A fitted model's guesses for known or invented materials (not calculations):

When PbAs2S4 (space group Cc) is calculated with ML-r2SCAN+rVV10 (remark: without LO-TO splitting), the highest zone-center phonon frequency is 393 cm-1. We ran ML-hybrid DFT (HSE06) on Nb2Ni2O12Ti3 (space group P-1) (remark: without LO-TO splitting) and found that its highest zone-center phonon frequency is 807 cm-1. When GaS (space group P63/mmc) is calculated with ML-hybrid DFT (HSE06) (remark: without LO-TO splitting), the highest zone-center phonon frequency is 377 cm-1. We ran ML-PBE0 on Hf4N6Sr (space group Cmcm) (remark: without LO-TO splitting) and found that its highest zone-center phonon frequency is 816 cm-1. We ran ML-r2SCAN+rVV10 on AgC2Cl20RbTc3 (space group P-1) (remark: without LO-TO splitting) and found that its highest zone-center phonon frequency is 862 cm-1. When NaTb(SO4)2 (space group P-1) is calculated with ML-DFT (r2SCAN) (remark: without LO-TO splitting), the highest zone-center phonon frequency is 1236 cm-1. When NiO6TiY2 (space group P21/c) is calculated with ML-DFT (r2SCAN) (remark: without LO-TO splitting), the highest zone-center phonon frequency is 688 cm-1. We ran ML-r2SCAN+U on FeO6V2 (space group Amm2) (remark: without LO-TO splitting) and found that its highest zone-center phonon frequency is 964 cm-1.